ML-DFT (r2SCAN) gives the (010) face of Ag2Pd4Ga3 (C2/m) a mean of the two principal surface stresses (tension positive) of 1.77 N/m.